Estimated by a model fitted to DFT

{"formula": "SiGe, ordered as zinc blende (the real alloy is random)", "case": "substitutional P on the Si site next to one Ni atom in an interstitial position", "xc": "ML-HSE06", "remark": "shallow levels aren't counted", "E_C − ε(+1/0) [eV]": 0.09}
{"formula": "HfZrO4", "sg": "Pc", "case": "Zn occupying one Hf site and an interstitial O atom side by side, an ordered alloy", "xc": "ML-HSE06", "remark": "shallow levels aren't counted", "0/-2 level below the conduction band minimum [eV]": 4.01}
{"formula": "rhombohedral LaAlO3", "case": "complex of yttrium substituting for lanthanum and interstitial oxygen", "xc": "ML-estimated HSE06", "remark": "shallow levels aren't counted", "transition level below conduction band (+2/+1) [eV]": 4.87}
{"formula": "c-In2O3", "case": "nearest-neighbour configuration of the Nb-on-In substitution and C at a site normally held by O", "xc": "ML-predicted HSE06", "remark": "shallow levels aren't counted", "distance of the +8/+6 level below the conduction band [eV]": 1.69}
{"formula": "CaF2", "sg": "Fm-3m", "case": "substitutional I on the F site as a nearest neighbour of Sn on the Ca sublattice", "xc": "ML-estimated HSE06", "remark": "shallow levels aren't counted", "-1/-2 level below the conduction band minimum [eV]": 1.23}
{"formula": "h-BN", "sg": "P63/mmc", "case": "1NN complex of Si occupying one B site with Zr occupying one B site", "xc": "ML-estimated HSE06", "remark": "shallow levels aren't counted", "E_C − ε(+2/+1) [eV]": 3.23}
{"formula": "θ-Al2O3", "case": "single Ta atom replacing Al next to the Mo-on-Al substitution", "xc": "ML-estimated HSE06", "remark": "shallow levels aren't counted", "+1/0 transition level relative to the CBM (downward) [eV]": 1.77}
{"formula": "wurtzite ZnO", "case": "Cu on Zn's site next to Se on O's site", "xc": "surrogate HSE06", "remark": "shallow levels aren't counted", "+2/+1 thermodynamic level below the CBM [eV]": 2.36}
{"formula": "monoclinic ZrO2", "case": "nearest-neighbor pair of a Li interstitial and interstitial H", "xc": "ML-predicted HSE06", "remark": "shallow levels aren't counted", "transition level below conduction band (+2/0) [eV]": 1.5}
{"formula": "zinc-blende GaAs", "sg": "F-43m", "case": "single S atom replacing As in the first coordination shell of Mo on the Ga sublattice", "xc": "ML-predicted HSE06", "remark": "shallow levels aren't counted", "CBM-referenced depth of ε(+1/0) [eV]": 0.63}
{"formula": "hexagonal La2O3", "sg": "P-3m1", "case": "substitutional Na on the La sublattice paired with Y substituting for La", "xc": "ML-estimated HSE06", "remark": "shallow levels aren't counted", "transition level below conduction band (0/-2) [eV]": 4.1}
{"formula": "zinc-blende ZnS", "sg": "F-43m", "case": "Cl on S's site next to Si on Zn's site", "xc": "ML-predicted HSE06", "remark": "shallow levels aren't counted", "CBM-referenced depth of ε(+3/+1) [eV]": 1.85}
{"formula": "wurtzite GaN", "case": "As_N-Te_N pair", "xc": "estimated HSE06", "remark": "shallow levels aren't counted", "+3/+2 level below the conduction band minimum [eV]": 2.67}
{"formula": "bixbyite Y2O3", "case": "nearest-neighbor pair of a Nb_Y substitution and a F atom occupying an O site", "xc": "estimated HSE06", "remark": "shallow levels aren't counted", "transition level below conduction band (+2/+1) [eV]": 1.9}
{"formula": "β-Ga2O3", "case": "nearest-neighbour pair of one F atom in an interstitial position and an extra F atom between lattice sites", "xc": "ML-estimated HSE06", "remark": "shallow levels aren't counted", "CBM-referenced depth of ε(0/-1) [eV]": 2.43}
{"formula": "2H-MoS2", "case": "Al on the Mo sublattice as a nearest neighbour of an interstitial N atom", "xc": "ML-predicted HSE06", "remark": "shallow levels aren't counted", "depth of the 0/-1 level below the CBM [eV]": 1.24}